{"formula": "BaPdIn", "sg": "No. 189", "xc": "ML-r²SCAN", "C13 [GPa]": 38}
{"formula": "Sr3Hf2TiO9", "sg": "No. 164", "xc": "ML-r²SCAN", "C13 [GPa]": 109}
{"formula": "Ba2GeBi5", "sg": "I4mm", "xc": "ML-r2SCAN+rVV10", "C13 [GPa]": 25}
{"formula": "LaAu4Zn2", "sg": "I4/mmm", "xc": "ML-r²SCAN", "C13 [GPa]": 83}